Rough figures, taken from calculations and perturbed at random

Task: estimate the approximate HSE06 result for Si substituting for Hf paired with substitutional Sr on the Hf sublattice in monoclinic HfO2 (P21/c) (remark: the host may rearrange around Si_Hf–Sr_Hf(+1); a lower state of Si_Hf–Sr_Hf(+1) may be missing; the host may rearrange around Si_Hf–Sr_Hf(0)).
Answer: transition level below conduction band (+1/0) 4.66 eV

Task: estimate the approximate HSE06 result for Ga on Zr's site next to Sr on Zr's site in monoclinic ZrO2 (remark: the host may rearrange around Ga_Zr–Sr_Zr(0); the host may rearrange around Sr_Zr(0)).
Answer: binding energy for all-neutral constituents 0.98 eV

Q: What does approximate HSE06 give for Bi substituting for Si next to substitutional Pt on the Si sublattice in Si-I?
A: The energy gain upon Bi_Si(+1) + Pt_Si(0) → Bi_Si–Pt_Si(+1) is -0.15 eV.

Task: estimate the approximate HSE06 result for Ta substituting for Hf and substitutional La on the Hf site side by side in Hf0.5Zr0.5O2 in hafnia's polar orthorhombic form, with Hf and Zr in alternate (001) planes.
Answer: binding energy (positive if they attract) (La_Hf(-1) + Ta_Hf(+1) → La_Hf–Ta_Hf(0)) 0 eV

Task: estimate the approximate HSE06 result for the first-neighbour pair formed by the Fe-on-Ga substitution and Li on the Ga sublattice in wurtzite GaN.
Answer: charge-neutral pair binding energy 0.67 eV

Q: What does approximate HSE06 give for the Re_Mo-V_S complex in 2H-MoS2 (P63/mmc)?
A: The ε(+1/0) referenced to the valence band edge is -0.06 eV.

Task: estimate the approximate HSE06 result for cobalt migration by the interstitial mechanism in SiC (F-43m) (3C, charge 0, unpaired electrons: 1).
Answer: migration enthalpy (in all three dimensions) 2 eV

Q: What does approximate HSE06 give for N on O's site next to Si on Hf's site in hafnon, HfSiO4 (remark: N_O–Si_Hf(+5) may not be converged; N_O–Si_Hf(+4) may not be converged)?
A: The transition level below conduction band (+5/+4) is 6.53 eV.